Values estimated by a neural network for known or invented materials:

We ran ML-r2SCAN on CaPdNpO6 (space group No. 4) and found that its largest shear piezoelectric modulus d is 8.0 pC/N.
When HgVF5 (space group No. 136) is calculated with ML-r²SCAN+U, the ρ is 5.38 g/cm^3.
We ran ML-r2SCAN on Ca3Pd2Zn2Ge4 (space group No. 164) and found that its reflectivity at 650 nm is 47.5 %.
We ran ML-r2SCAN on CaCuTeO6 (space group No. 149) and found that its estimated V(∂E_g^dir/∂V) is 0.47 eV.
We ran ML-r²SCAN+rVV10 on germanium ditelluride (space group No. 122) and found that its estimated V(∂E_g^dir/∂V) is 3.84 eV.
We ran ML-r2SCAN on Cu4Ag3Au2 (space group No. 12) and found that its rms band velocity at the Fermi level is 11.3 ×10⁵ m/s.
We ran ML-r²SCAN+rVV10 on a P6_3mc PbI2(0001) [4H polytype]/Pnma BaH2(100) stack and found that its shortest interfacial contact distance is 3.15 Å.
When La2V4Ni9Pd3 (space group No. 129) is calculated with ML-r2SCAN, the atomic volume is 14.2 Å3/atom.
We ran ML-r2SCAN on a (10-11) slab of Sr3FeN3 (space group No. 176) (from the bulk band edges) and found that its CBM depth below vacuum is 1.95 eV.
We ran ML-r2SCAN on ScReB4 (space group Pbam) and found that its Pugh ratio (K/G) is 1.254.
When SrCa2Ga4 (space group No. 71) is calculated with ML-r2SCAN (remark: probably metallic, and in good metals electrons carry most of the heat), the κ_ph,min is 0.609 W/m·K.
We ran ML-r2SCAN on SrCaO2 (space group No. 156) and found that its maximum phonon frequency is 533 cm⁻¹.